Estimated by a model fitted to DFT

- cassiterite (SnO2), 1NN complex of a single Co interstitial with Ti on the Sn sublattice: ML-HSE06 binding energy when E_F lies at mid-gap 0.34 eV